# Values estimated by a neural network for known or invented materials (not first-principles results)

Sc3Ni2CoSi3 [P-62m] by ML-r2SCAN -> reflectance (650 nm) 50.3 %
PKS3 [R3c] by ML-r2SCAN -> hole mass (in the ab plane) 2.50 m_e
dithallium trisulfide [C2/c], (100)-oriented surface by ML-r2SCAN+rVV10 -> predicted gap at face 1.21 eV
muriate of potash [Fm-3m] by ML-r2SCAN -> hole polaron binding 234 meV
CsRb2F15 [P312] by ML-r2SCAN -> formation energy with spin-orbit coupling -0.91 eV/atom
La5SnSb4 [I4/m] by ML-r2SCAN+rVV10 -> reflectance (450 nm) 34.5 %
Cs2PdF5 [P4/mmm] by ML-r2SCAN -> electron density of states mass 4.9 m_e
RbCaMg2BF10 [P4_2/mnm] by ML-r2SCAN -> mean longitudinal polar phonon 45.3 meV
Mn2PdTe6 [P-31m] by ML-r2SCAN+rVV10 -> elastic constant (C13) 30 GPa
Pm-3m NbO(110) on F-43m TbNiSb(110) by ML-r2SCAN+rVV10 -> shortest distance across 2.09 Å
CuZnTa2O7 [P1] by ML-r2SCAN+U and HSE06 -> strongest infrared line 440 cm-1
Y5Pd4Ag [P4/mmm] by ML-r2SCAN -> daylight through a 10 nm film 53.1 %